Machine-learning estimates, not calculations

Crystal, Theory, Remark, Result
Fm-3m ZrN(100) on P42/nmc HgI2(001), estimated r2SCAN+rVV10, this method failed a lab check: work of separation, work of separation (WoS) 0.89 J m-2
cubic TiIr3 (111)/perovskite YScO3 (110) junction, estimated r2SCAN+rVV10, this method failed a lab check: work of separation, work of separation (WoS) 2.04 J m-2
Fm-3m Pt(111) on P-3m1 ThCu2P2(0001), estimated r2SCAN+rVV10, this method failed a lab check: work of separation, work of separation (WoS) 2.41 J m-2
R-3c NaNO3(10-14) on Pmc21 AlGaN2(010) [wurtzite (10-10)], estimated r2SCAN+rVV10, -, work of separation (WoS) 0.86 J m-2
P63/mmc Os(10-11) on Fd-3m SrPd2(111), estimated r2SCAN+rVV10, -, work of separation (WoS) 3.05 J m-2
hexagonal C (0001)/orthorhombic RuGa2 (010) junction, estimated r2SCAN+rVV10, this method failed a lab check: work of separation, work of separation (WoS) 0.35 J m-2
tetragonal Bi2OS2 (001)/tetragonal GeO2 (100) junction, estimated r2SCAN+rVV10, -, work of separation (WoS) 0.42 J m-2
orthorhombic LaRh (111)/hexagonal Ho (0001) junction, estimated r2SCAN+rVV10, -, work of separation (WoS) 2.35 J m-2
P6/mmm ZrB2(11-20) on I-42m Zr3GeO8(001), estimated r2SCAN+rVV10, this method failed a lab check: work of separation, work of separation (WoS) 2.02 J m-2
Pm-3m TmTl(100) on Pm-3m VTc(111), estimated r2SCAN+rVV10, -, work of separation (WoS) 3.6 J m-2
Ba(110) on SrMoO3(110) (cubic perovskite structure), estimated r2SCAN+rVV10, "this method has passed no lab check, and failed one on pairs that react", interfacial cleavage energy 1.45 J m-2
cubic Laves phase NdPt2 (100)/cubic HfB12 (110) junction, estimated r2SCAN+rVV10, -, work of separation (WoS) 4 J m-2
tetragonal Zr5Te4 (100)/TiSi2 (010) [Cmcm] junction, estimated r2SCAN+rVV10, -, work of separation (WoS) 1.12 J m-2
orthorhombic PtSi (011)/tetragonal HfH2 (101) junction, estimated r2SCAN+rVV10, -, work of separation (WoS) 2.52 J m-2
fcc Cu (111)/cubic Ca (110) junction, estimated r2SCAN+rVV10, -, work of separation (WoS) 1.97 J m-2
WC-type MoP (0001)/hexagonal Pd2Si (0001) junction, estimated r2SCAN+rVV10, -, work of separation (WoS) 4.41 J m-2
tetragonal Ba2ZnN2 (101)/rhombohedral BaTiF6 (01-12) junction, estimated r2SCAN+rVV10, -, work of separation (WoS) 0.52 J m-2
cubic ScB12 (110)/cubic Cu3TaS4 (110) junction, estimated r2SCAN+rVV10, this method failed a lab check: work of separation, work of separation (WoS) 1.73 J m-2
F-43m BeS(111)B on Fm-3m Li2S(111), estimated r2SCAN+rVV10, -, work of separation (WoS) 0.86 J m-2
polar orthorhombic hafnia-structured ZrO2 (100)/Sc (0001) interface, estimated r2SCAN+rVV10, this method failed a lab check: a work of adhesion's change between two substrates, interfacial cleavage energy 2.65 J m-2
hcp Lu (0001)/fcc Au (111) junction, estimated r2SCAN+rVV10, -, work of separation (WoS) 3.99 J m-2
P42/mnm TaO2(110) on I4/mcm Ta2Ni(110), estimated r2SCAN+rVV10, -, work of separation (WoS) 3.29 J m-2
fcc Rh (111)/monoclinic NdNbO4 (010) junction, estimated r2SCAN+rVV10, this method failed a lab check: work of separation, work of separation (WoS) 1.24 J m-2
hexagonal VB2 (10-12)/cubic Ca (110) junction, estimated r2SCAN+rVV10, -, work of separation (WoS) 2.6 J m-2
Si-terminated W5Si3 (110)/TiAl (101) interface, estimated r2SCAN+rVV10, "this method has passed no lab check, and failed one on pairs that react", interfacial cleavage energy 3.33 J m-2
K-terminated KMgF3 (001)/In (101) interface, estimated r2SCAN+rVV10, this method failed a lab check: a work of adhesion's change between two substrates, interfacial cleavage energy 0.27 J m-2
Cmcm TaB(010) on R-3m CdCl2(0001), estimated r2SCAN+rVV10, this method failed a lab check: work of separation, work of separation (WoS) 1.54 J m-2
cubic LaPt2 (110)/orthorhombic La3TaO7 (001) junction, estimated r2SCAN+rVV10, this method failed a lab check: work of separation, work of separation (WoS) 1.56 J m-2
cubic NbO (100)/cubic CdTe (100) junction, estimated r2SCAN+rVV10, this method failed a lab check: work of separation, work of separation (WoS) 1.67 J m-2
β-YSF (10-10)/tetragonal SrHCl (001) junction, estimated r2SCAN+rVV10, -, work of separation (WoS) 0.22 J m-2
cubic Laves phase YPt2 (111)/tetragonal InPS4 (100) junction, estimated r2SCAN+rVV10, this method failed a lab check: work of separation, work of separation (WoS) 2.61 J m-2
cubic SrTl (110)/orthorhombic BaTiO3 (010) junction, estimated r2SCAN+rVV10, this method failed a lab check: work of separation, work of separation (WoS) 1.68 J m-2